| Compound | Symmetry | Functional | Cohesive energy with SOC [eV per atom] |
|---|---|---|---|
| Ba₁₂Mg₃Bi₈Te₆As₂ | P1̄ | ML-r2SCAN+rVV10 | 3.5 |
| Zr19Ta21TiIn3Mo7 | R-3m | ML-r2SCAN | 6.2 |
| CaPd₆Nb₂ | P4₂/mnm | ML-r2SCAN | 4.8 |
| Pd₅SiSb | P4/mmm | ML-r2SCAN | 4.5 |
| Ba₃Zr₈Te₃ | C2/m | ML-r2SCAN+rVV10 | 4.8 |
| Zr₂Pd₆In | C2/m | ML-r2SCAN | 5.0 |
| Al₃Si₃PdPt | Cm | ML-r2SCAN | 4.7 |
| Ti₂PdPt₂ | P4/mbm | ML-r2SCAN | 5.6 |
| Ca₂GaSn₃ | I4₁/amd | ML-r2SCAN | 3.1 |
| BaAu₂F₈ | I422 | ML-r2SCAN | 3.6 |
| As₂Mg₂Ga₂AuZn | P4̄m2 | ML-r2SCAN | 2.8 |
| SrOs₂As₂ | I4/mmm | ML-r2SCAN | 4.9 |
| Nb₃Sn₅ | Cmcm | ML-r2SCAN | 4.4 |
| Ta₂NSeS | P3m1 | ML-r2SCAN+rVV10 | 6.4 |
| Zr₂GeO₆ | P4₂/nmc | ML-r2SCAN | 6.6 |
| ZrGaRh₂ | P1 | ML-r2SCAN | 5.6 |
| CaRuAu₂ | P4/mmm | ML-r2SCAN | 4.1 |
| Ta₇Ir₆ | R3̄m | ML-r2SCAN | 7.5 |
| TaIn2Zn | Fm-3m | ML-r2SCAN | 3.2 |
| TaGe₂₈ | I4̄3m | ML-r2SCAN | 3.8 |
| HgPtBr₅ | C2/c | ML-r2SCAN+rVV10 | 2.2 |
| ScPt3B | Pma2 | ML-r2SCAN | 6.0 |
| Ca6La4Mg8CoPt2 | P-3m1 | ML-r2SCAN | 2.9 |
| C₇H₅Br₂O₂Tc | P2₁/m | ML-r2SCAN+rVV10 | 5.0 |
| SnBiBS₄ | P2₁ | ML-r2SCAN+rVV10 | 3.8 |
| RbAg₂IrCl₆ | R3̄ | ML-r2SCAN+rVV10 | 3.2 |
| Y₅Ir₄In | P4/mmm | ML-r2SCAN | 5.6 |
| ZrAlInCuRhAu | I4̄m2 | ML-r2SCAN | 4.6 |
| CH₅N₅O₆PbS | P1̄ | ML-r2SCAN+rVV10 | 4.0 |
| Sr₂AgZn₂ | C2/m | ML-r2SCAN | 2.1 |
| MgBiAs | P3m1 | ML-r2SCAN+rVV10 | 2.5 |
| Ce₈Te₅Sb | I4̄ | ML-r2SCAN | 4.6 |